Surrogate-model predictions

Task: estimate the surrogate r²SCAN+rVV10 result for KN3(001) with a KCl(100) overlayer.
Answer: work of separation 0.3 J/m²

Q: What does surrogate r²SCAN+rVV10 give for Nb(110) on YB6(111) (calcium hexaboride structure) (remark: this method has passed no lab check, and failed one on pairs that react)?
A: The work of separation is 3.8 J/m².

Q: What does surrogate r²SCAN+rVV10 give for Cu2SnS3(010) with a TaRu(101) overlayer (remark: this method failed a lab check: work of separation)?
A: The work of separation is 2.9 J/m².

Q: What does surrogate r²SCAN+rVV10 give for In4Sn3O12(100) with a NbP(101) overlayer (remark: this method failed a lab check: work of separation)?
A: The work of separation is 2.1 J/m².

Q: What does surrogate r²SCAN+rVV10 give for P63/mmc AlTi4N3(0001) on Fm-3m Ar(100) (remark: this method failed a lab check: work of separation)?
A: The work of separation is 0.2 J/m².

Task: estimate the surrogate r²SCAN+rVV10 result for Co2MnSi(111) with a TbZn(110) overlayer.
Answer: work of separation 3.7 J/m²

Task: estimate the surrogate r²SCAN+rVV10 result for GaSb(111)B with a RbSmS2(0001) overlayer.
Answer: work of separation 0.6 J/m²

Q: What does surrogate r²SCAN+rVV10 give for Zr2InN(0001) with a Zr3Al3C5(0001) overlayer?
A: The work of separation is 4.2 J/m².

Q: What does surrogate r²SCAN+rVV10 give for AgI(111)A with a Ni(111) overlayer (remark: this method failed a lab check: work of separation)?
A: The work of separation is 1.3 J/m².

Q: What does surrogate r²SCAN+rVV10 give for LiF(100) with a Cd(10-11) overlayer (remark: this method failed a lab check: work of separation)?
A: The work of separation is 0.3 J/m².

Q: What does surrogate r²SCAN+rVV10 give for ZnAl2O4(110) with a PrCd(110) overlayer (remark: this method failed a lab check: work of separation)?
A: The work of separation is 1.9 J/m².

Q: What does surrogate r²SCAN+rVV10 give for MgPd(111) with a TiN(100) overlayer?
A: The work of separation is 1.8 J/m².

Task: estimate the surrogate r²SCAN+rVV10 result for Cu3Al(100) with a LaMg2(111) overlayer.
Answer: work of separation 2.4 J/m²

Q: What does surrogate r²SCAN+rVV10 give for Ba2Bi2O5(10-1) with a Co2Si(101) overlayer (remark: this method failed a lab check: work of separation)?
A: The work of separation is 1.4 J/m².

Task: estimate the surrogate r²SCAN+rVV10 result for the Mo(110)/FeB-type ZrSi(210) interface (remark: this method has passed no lab check, and failed one on pairs that react).
Answer: work of separation 4.3 J/m²

Q: What does surrogate r²SCAN+rVV10 give for CsAuCl3(112) with a ZrSi(001) overlayer (remark: this method failed a lab check: work of separation)?
A: The work of separation is 2.1 J/m².